Estimated by a model fitted to DFT

ML-HSE gives the P_{Si}-La_{Si} associate in beta-N₄Si₃ (remark: shallow levels aren't counted) a donor level (+/0) above Ev of 0.79 eV.
ML-estimated HSE predicts that Ba on Al's site next to Mg on Al's site in wurtzite AlN [P63mc] has a pair binding energy (Fermi level at the conduction band minimum, positive = bound) of -0.46 eV.
estimated r²SCAN gives Ru migration by the interstitial mechanism in SiC [P63mc] (4H, charge +3) a migration barrier of 2.86 eV.
ML-predicted HSE gives the Liᵢ-Fe_{In} associate in cubic In₂O₃ a pair binding energy (Fe_{In}• + Liᵢ• → (Fe_{In}-Liᵢ)••, positive = bound) of -0.2 eV.
estimated HSE gives Ge on Ga's site next to Mg on Ga's site in zinc-blende GaP [F-43m] a pair binding energy (neutral defects, positive = bound) of 2.6 eV.
ML-estimated HSE predicts that Hf migration by the interstitial mechanism in TiO2 [I41/amd] (anatase, charge +2) has a migration barrier of 1.69 eV.
surrogate HSE gives diffusion of interstitial Zr in rhombohedral AlLaO₃ (2+ charge state) a migration barrier of 1.98 eV.
ML-estimated r²SCAN predicts that diffusion of interstitial Pd in zinc blende InP (1+ charge state) has a migration barrier of 0.47 eV.
estimated HSE predicts that Ag on Ga's site next to Al on Ga's site in wurtzite GaN [P63mc] (remark: shallow levels aren't counted) has a donor level (+/0) above Ev of 0.15 eV.
ML-predicted HSE predicts that the Ca_{B}-C_{N} associate in h-BN (remark: shallow levels aren't counted) has a triple donor level (3+/2+) above Ev of 0.38 eV.
ML-HSE predicts that the Niᵢ-Mo_{Sn} associate in rutile O₂Sn [P4₂/mnm] (remark: shallow levels aren't counted) has a double donor level (2+/+) above Ev of 2.12 eV.
surrogate HSE gives the Naᵢ-Re_{Ga} associate in GaInO₄Zn [P2/m] (an ordered alloy) (remark: shallow levels aren't counted) a double donor level (2+/+) above Ev of 2.47 eV.
estimated HSE gives the Feᵢ-Cr_{Si} associate in diamond cubic Si [Fd3̄m] a pair binding energy (Cr_{Si}• + Feᵢ• → (Cr_{Si}-Feᵢ)••, positive = bound) of 0.21 eV.
estimated HSE gives the Hᵢ-Ca_{Hf} associate in HfO₂ [Pca2₁] a pair binding energy (neutral defects, positive = bound) of 4.68 eV.
surrogate HSE predicts that the Kᵢ-Hᵢ associate in alpha-quartz O₂Si has a pair binding energy (Fermi level at the valence band maximum, positive = bound) of -0.99 eV.
ML-predicted HSE predicts that the Zn_{Hf}-Y_{Zr} associate in HfO₄Zr [Pc] (an ordered alloy) (remark: shallow levels aren't counted) has a transition level (-/3-) above Ev of 1.49 eV.
surrogate HSE predicts that the Ge_{Ga}-Ag_{Ga} associate in monoclinic Ga₂O₃ has a pair binding energy (Ag_{Ga}• + Ge_{Ga}• → (Ag_{Ga}-Ge_{Ga})••, positive = bound) of -0.13 eV.
estimated HSE gives the Ca_{Zr}-As_{O} associate in monoclinic O₂Zr [P2₁/c] a pair binding energy (As_{O}•• + Ca_{Zr}′′ → (As_{O}-Ca_{Zr})×, positive = bound) of 1.46 eV.
ML-estimated r²SCAN gives diffusion of interstitial Se in θ-Al₂O₃ (2+ charge state) a migration barrier of 0.68 eV.
ML-HSE predicts that the Mn_{Ti}-B_{Ti} associate in tetragonal O₃SrTi has a pair binding energy (B_{Ti}′ + Mn_{Ti}× → (B_{Ti}-Mn_{Ti})′, positive = bound) of 0.09 eV.
ML-predicted HSE predicts that the P_{O}-K_{Sn} associate in tetragonal OSn has a pair binding energy (neutral defects, positive = bound) of 0.56 eV.
surrogate HSE gives the V_{O}-Ga_{Hf} associate in hafnon (HfO₄Si) a pair binding energy (Ga_{Hf}′ + V_{O}•• → (Ga_{Hf}-V_{O})•, positive = bound) of 1.62 eV.
ML-predicted HSE gives the Sn_{Ge}-In_{Ge} associate in argutite (GeO₂) a pair binding energy (In_{Ge}× + Sn_{Ge}× → (In_{Ge}-Sn_{Ge})×, positive = bound) of -0.01 eV.
ML-estimated HSE predicts that Al on Ge's site next to Zr on Si's site in zinc-blende SiGe [F-43m] (an ordered alloy) has a pair binding energy (neutral defects, positive = bound) of 0.15 eV.